ML estimates for possibly hypothetical materials (not first-principles results):

Task: estimate the ML-r2SCAN shifted to the HSE06 gap result for caesium tetrafluoroaluminate (CsAlF₄) (I4/mcm).
Answer: refractive index at 589 nm (along c) 1.4

Task: estimate the ML-r2SCAN+U shifted to the HSE06 gap result for Mg₁₄CaMnO₁₆ (P4/mmm).
Answer: refractive index at 589 nm (along c) 1.7